Rough figures, taken from calculations and perturbed at random.

Method: approximate r2SCAN+rVV10 with HSE06 band edges; property: valence band offset (film relative to the substrate); structure: AgInSe2 (101) (I-42d) on Sb2Te3 (0001) (R-3m); value: about -0.5 eV.
If you need the valence band offset (film relative to the substrate) for C2221 Y3TaO7(110) on P-3m1 SrMg2N2(0001), approximate r2SCAN+rVV10 with HSE06 band edges gives about -2.24 eV.
Evaluating the valence band offset (film relative to the substrate) for V2O5 (001) (P21/m) on SrSiO3 (10-1) (C2/c) with approximate r2SCAN+rVV10 with HSE06 band edges gives about -1.1 eV.
The table lists the approximate r2SCAN+rVV10 with HSE06 band edges valence band offset (film relative to the substrate) for HfO2 (110) (Fm-3m) on CdZnTe2 (112) (P-4m2) [zincblende (110)] as about -3.1 eV.
We consider ZnSnF6 (01-12) (R-3) on Cu2CdSnTe4 (101) (I-42m), for which the approximate r2SCAN+rVV10 with HSE06 band edges valence band offset (film relative to the substrate) is -5.73 eV.
Evaluating the valence band offset (film relative to the substrate) for MoS2 (0001) (R3m) on La2Pd2O5 (110) (P42/m) with approximate r2SCAN+rVV10 with HSE06 band edges gives about 0.22 eV.
The table lists the approximate r2SCAN+rVV10 with HSE06 band edges valence band offset (film relative to the substrate) for R-3m SrZrN2(10-14) on I-42d CuAlS2(101) as about 0.99 eV.
The approximate r2SCAN+rVV10 with HSE06 band edges value of the valence band offset (film relative to the substrate) for Cu2SiS3 (010) (Cc) on GeSb2Te4 (0001) (R-3m) is -0.51 eV.
Next is SnSb2Te4 (0001) (R-3m) on Te (10-10) (P3121), where approximate r2SCAN+rVV10 with HSE06 band edges puts the valence band offset (film relative to the substrate) at 0.06 eV.
Approximate r2SCAN+rVV10 with HSE06 band edges valence band offset (film relative to the substrate) for C2/m Zn2V2O7(110) on P-3m1 BaMg2Sb2(0001): -3.1 eV.
The value we adopt for the approximate r2SCAN+rVV10 with HSE06 band edges valence band offset (film relative to the substrate) of Si (100) (Fd-3m) on CaMg2Sb2 (0001) (P-3m1) is -0.11 eV.
Note that the approximate r2SCAN+rVV10 with HSE06 band edges valence band offset (film relative to the substrate) for Mg2Si (111) (Fm-3m) on AlP (110) (F-43m) is 1.07 eV.
Approximate r2SCAN+rVV10 with HSE06 band edges predicts the valence band offset (film relative to the substrate) for R-3m LaCuO2(01-12) on Pnma SrZrO3(010) to be about 1.28 eV.
The short answer is that the approximate r2SCAN+rVV10 with HSE06 band edges valence band offset (film relative to the substrate) for Pnma SrV2O6(001) on P4/nmm SnO(001) is -3.55 eV.
The approximate r2SCAN+rVV10 with HSE06 band edges result for the valence band offset (film relative to the substrate) of AlAs (111)A (F-43m) on Bi2Se3 (0001) (R-3m) is about -0.85 eV.
The valence band offset (film relative to the substrate) that approximate r2SCAN+rVV10 with HSE06 band edges assigns to Fm-3m KF(100) on R-3m Bi2Se3(0001) is about -1.7 eV.
